Estimates, from a fitted model

Columns: ML-estimated second-order elastic constant C11 [gigapascals]; ML-estimated Debye θ [K]; ML-estimated highest Γ-point phonon frequency [wavenumbers]; ML-estimated bulk modulus K [gigapascals]; ML-estimated mean atomic volume [Å³ per atom]
intermetallic Y0.74Zr0.26 [P63/mmc]: 83 240 150 48 30.1
intermetallic Ni0.25Pt0.75: 317 280 213 260 14.11
Ba2NiO2I2: 73 170 531 32 25.9
intermetallic Fe0.1Mn0.9: 159 420 299 110 12.52
B12Ta: 470 860 1107 250 7.54
intermetallic Dy3Pd2Ni6: 195 300 267 130 15.49
V0.92Nb0.08C0.88 (vanadium niobium carbide): 559 870 725 270 9.66
In2.085S2.91Se0.09 [Fd-3m]: 85 240 349 62 23.2
intermetallic ZrNbCr [Im-3m]: 199 290 297 150 17.80
SrF: 79 280 219 43 22.2
intermetallic Ta2AlMn3: 295 400 405 190 13.98
BaSO3: 89 290 1026 52 16.12
Mn2.15Ir4.3Ag0.7B2 (manganese iridium silver boride): 337 290 529 240 12.64
intermetallic Pb0.98Au0.02: 52 100 75.8 41 30.0
NaRb3Cr2O8: 56 270 943 31 17.32
Co2PtGe: 240 290 236 220 12.66